Surrogate-model predictions

wurtzite GaN, Cl occupying one N site as a nearest neighbour of Sn substituting for Ga by estimated HSE06 => binding energy (positive if they attract) (Fermi level at mid-gap) -1.42 eV
4H-SiC (P63mc), cobalt at a carbon site next to tellurium on the silicon site by ML-predicted HSE06 => binding energy of the 0 complex 1.61 eV
monoclinic HfO2, Co interstitial next to a K_i interstitial by ML-predicted HSE06 => pair binding energy (Co_i(+3) + K_i(+1) → Co_i–K_i(+4)) -0.43 eV
θ-Al2O3, substitutional As on the Al site and substitutional Sc on the Al site on neighbouring sites by ML-HSE06 => defect-pair binding energy for As_Al(0) + Sc_Al(0) → As_Al–Sc_Al(0) 0.14 eV